Estimates, from a fitted model

# ML-estimated bandgap [eV]; ML-estimated formation enthalpy [eV atom⁻¹]
Cu7Ge0.94Sb0.06Se5I (F-43m): 1.36 -0.26
CrTeBr: 1.00 -0.67
Cs2Sn2Hg3S8: 2.60 -0.67
Mo0.91Gd0.09O3: 2.35 -2.1
CaMnN: 0.66 -0.8
KRu2Se2I2Cl: 1.14 -0.66
Na3Sb6Se10I: 1.32 -0.50
Li0.94Ag0.06AlB14: 1.71 -0.18
Na3InAu3I15: 1.41 -0.53
Cd0.91Ni0.09S: 2.25 -0.69
RbScAs2H2O8: 5.07 -2.0
Ga0.3Al0.7S: 2.89 -1.2
ZnAgNaGeS4: 2.67 -0.74
Cs2GaAgBr6: 2.59 -1.4
Cu0.14Li0.86GaO2: 3.05 -2.2
Mn0.5Ca1.5GeO4: 3.59 -2.7